These calculated values have been blurred a little, so none is exact

CuAu-type InGaAs2, first-neighbour pair formed by one Sn atom in place of a host In atom and a vacancy on the In sublattice, an ordered alloy / approximate HSE06 (remark: Sn_In–v_In can rearrange into a lower defect; v_In can rearrange into a lower defect) / binding energy for Sn_In(+1) + v_In(-1) → Sn_In–v_In(0) 0.26 eV